Estimates, from a fitted model

Each compound, then its ML-estimated bandgap [eV]
monoclinic K1.5Na0.5InSb2O7 (C2/m) | 3.50
BaCsSbF | 0.93
LiRhS2 | 1.09
Ce2CuSbSe0.1S4.9 | 1.46
Cd0.96Zn0.04Te | 1.52
As0.3Ga0.37Sb0.7In0.53Al0.1 | 0.51
K3Cr2P3O12 | 2.93
rhombohedral LiH3C3N2.88S0.12ClO3 (R3m) | 5.38